Surrogate-model predictions for possibly hypothetical materials.

ML-r2SCAN+rVV10 with HSE06 band edges run on rhenium(0001)/baddeleyite-structured hafnium oxide (001) interface finished: n-type barrier height = 1.80 eV
ML-r2SCAN+rVV10 with HSE06 band edges run on palladium(111)/indium tantalate (010) interface finished: n-type barrier height = 2.38 eV
ML-r2SCAN+rVV10 with HSE06 band edges run on indium(101)/BaO-terminated barium titanate (001) interface finished: n-type barrier height = 0.76 eV
ML-r2SCAN+rVV10 with HSE06 band edges run on Re(0001) on ZnTiO3(10−14) (ilmenite structure) finished: n-type barrier height = 1.37 eV
ML-r2SCAN+rVV10 with HSE06 band edges run on zinc(0001)/α-cristobalite-structured silica(111) interface finished: n-type barrier height = 4.68 eV
ML-r2SCAN+rVV10 with HSE06 band edges run on lanthanum(111)/sodium fluoride (001) interface finished: n-type barrier height = 1.92 eV
ML-r2SCAN+rVV10 with HSE06 band edges run on titanium nitride (001)/β-silicon nitride-structured silicon nitride (101̄0) interface finished: n-type barrier height = 3.22 eV
ML-r2SCAN+rVV10 with HSE06 band edges run on Os(0001) on LaPO4(010) (monazite structure) finished: n-type barrier height = 3.80 eV
ML-r2SCAN+rVV10 with HSE06 band edges run on barium(110)/sodium tantalate (010) interface finished: n-type barrier height = -0.11 eV
ML-r2SCAN+rVV10 with HSE06 band edges run on tin(100)/vanadium pentoxide (001) interface finished: n-type barrier height = 0.49 eV
ML-r2SCAN+rVV10 with HSE06 band edges run on vanadium(110)/barium tungstate (001) interface finished: n-type barrier height = 1.39 eV
ML-r2SCAN+rVV10 with HSE06 band edges run on potassium(110)/scandium phosphate (100) interface finished: n-type barrier height = 0.99 eV